According to ML-r2SCAN+U, Mn6OF11 (C2) (remark: without LO-TO splitting) has a top zone-centre optical mode of 532 cm-1.

According to ML-HSEsol, Cu2Bi3Cl11 (Fmmm) (remark: without LO-TO splitting) has a top zone-centre optical mode of 295 cm-1.

According to ML-r²SCAN, Hf₃CS₃ (R3m) (remark: without LO-TO splitting) has a top zone-centre optical mode of 575 cm-1.

At the ML-r2SCAN+U level, CuFeF6 (Fm-3m) (remark: without LO-TO splitting) shows a top zone-centre optical mode of 597 cm-1.

According to ML-r²SCAN, Sr4Te6O19 (I23) (remark: without LO-TO splitting) has a top zone-centre optical mode of 762 cm-1.

According to ML-r²SCAN, NiAl6TiO12 (Fddd) (remark: without LO-TO splitting) has a top zone-centre optical mode of 830 cm-1.

At the ML-r2SCAN+U level, Mn₃GeMoF₁₃ (C2/m) (remark: without LO-TO splitting) shows a top zone-centre optical mode of 621 cm-1.

According to ML-r2SCAN+rVV10, K₂CaEr₂Sn₅O₁₅ (P1) (remark: without LO-TO splitting) has a top zone-centre optical mode of 740 cm-1.

At the ML-r²SCAN level, LuBi9WS12O6 (P321) (remark: without LO-TO splitting) shows a top zone-centre optical mode of 652 cm-1.

According to ML-r²SCAN, Ca₃NiF₇ (Cm) (remark: without LO-TO splitting) has a top zone-centre optical mode of 462 cm-1.

According to ML-r²SCAN, ScRhGe (C2/m) (remark: without LO-TO splitting) has a top zone-centre optical mode of 280 cm-1.

At the ML-r²SCAN level, MnTi₃Te₆ (R3̄) (remark: without LO-TO splitting) shows a top zone-centre optical mode of 249 cm-1.

At the ML-r²SCAN level, BaCoC (Pnma) (remark: without LO-TO splitting) shows a top zone-centre optical mode of 937 cm-1.

According to ML-r²SCAN, CaP₂O₆ (P3̄1m) (remark: without LO-TO splitting) has a top zone-centre optical mode of 954 cm-1.

According to ML-r2SCAN+rVV10, AgBi₃P₂S₇ (C2/c) (remark: without LO-TO splitting) has a top zone-centre optical mode of 538 cm-1.

At the ML-PBEsol+U level, In3GaAg4F16 (P21/c) (remark: without LO-TO splitting) shows a top zone-centre optical mode of 559 cm-1.